formula & theory & remark & static dielectric constant \\
\hline
non-crystalline 25.8In$_2$O$_3$·41.5SnO$_2$·32.7ZnO & ML-r2SCAN meta-GGA & a learned potential made the glass & 15 \\
non-crystalline 42.6Ta$_2$O$_5$-31.3Al$_2$O$_3$-26.1GeO$_2$ (mol%) & ML-r2SCAN meta-GGA & a learned potential made the glass & 12 \\
amorphous Ga36Te44Se20 & ML-r2SCAN meta-GGA & a learned potential made the glass & 15 \\
non-crystalline Ge$_{19}$Te$_{52}$S$_{29}$ & ML-r2SCAN meta-GGA & a learned potential made the glass & 18 \\
non-crystalline 35.1La$_2$O$_3$-64.9SiO$_2$ (mol%) & ML-r2SCAN meta-GGA & a learned potential made the glass & 15 \\
non-crystalline 61SnO$_2$·39SiO$_2$ & ML-r2SCAN meta-GGA & a learned potential made the glass & 10 \\
non-crystalline Si$_{69}$C$_{18}$Zr$_{10}$H$_3$ (density 2.302 g/cm³) & ML-r2SCAN meta-GGA & a learned potential made the glass & 18 \\
amorphous La27Se29Te18S26 & ML-r2SCAN meta-GGA & a learned potential made the glass & 24 \\
non-crystalline Hf$_{0.43}$B$_{0.39}$Ta$_{0.18}$O$_{0.758}$N$_{0.758}$ & ML-r2SCAN meta-GGA & a learned potential made the glass & 17 \\
amorphous W83La17 oxynitride with 64% N & ML-r2SCAN meta-GGA & a learned potential made the glass & 20 \\
non-crystalline 94GeO$_2$·6ZrO$_2$ & ML-r2SCAN meta-GGA & a learned potential made the glass & 6.1 \\
non-crystalline 95.3HfO$_2$-4.7La$_2$O$_3$ (mol%) & ML-r2SCAN meta-GGA & a learned potential made the glass & 20 \\